tetragonal GeSi5 (I-4m2); ML-r2SCAN; r2SCAN electronic dielectric constant 11.9
triclinic magnesium copper tin oxide (Mg7Cu4SnO12) (P-1); ML-r2SCAN; r2SCAN electronic dielectric constant 5.06
orthorhombic lanthanum manganese oxide (La3MnO6) (Cmc21); ML-r2SCAN+U and HSE06; high-frequency relative permittivity 4.14
orthorhombic Br9Sb2Tl3 (Pnma); ML-r2SCAN; r2SCAN electronic dielectric constant 5.21
NaCu3Zr2O6 (P63/mcm); ML-r2SCAN; r2SCAN electronic dielectric constant 4.87
tetragonal calcium lanthanum scandium oxide (CaLa2Sc2O7) (P42/mnm); ML-r2SCAN; high-frequency relative permittivity 4.31
orthorhombic SnWO4 (tin tungstate) (Cmmm); ML-HSE06; high-frequency relative permittivity 5.34
tetragonal Ga2GeN4Sr (I-42m); ML-HSE06; high-frequency relative permittivity 5.36
ZnReO3F3 (Pmn21); ML-HSE06; high-frequency relative permittivity 2.86
orthorhombic strontium palladium oxide (Sr2PdO4) (Pbam); ML-HSE06; high-frequency relative permittivity 4.99
monoclinic ordered Ba0.5Sr0.5SiO3 (C2/c); ML-r2SCAN; r2SCAN electronic dielectric constant 2.79
triclinic titanium manganese tungsten oxide (TiMnW4O12) (P1); ML-r2SCANh; high-frequency relative permittivity 7.16